Predictions of a model fitted to DFT for materials that may not exist.

According to ML-PBEsol+SOC, hexagonal LaPtIn in P-62m has a phonon-limited resistivity at 300 K of 69 μΩ cm.

At the ML-r2SCAN with HSE06's shift level, non-crystalline zirconium titanium tungsten oxide (Ti/(Zr+Ti+W) = 0.24, W/(Zr+Ti+W) = 0.14) (remark: a learned potential made the glass; this method failed a lab check) shows a predicted Tauc gap of 4.16 eV.

According to ML-r2SCAN, monoclinic LaAsO4 in P21/c (remark: without LO-TO splitting) has a highest zone-center phonon frequency of 882 cm-1.

According to ML-r2SCAN with HSE06 band edges, S_P in orthorhombic NaP in P212121 (in the growth that favours it most) (remark: further charges may be stable) has a formation energy with Fermi level in mid gap of 2.00 eV.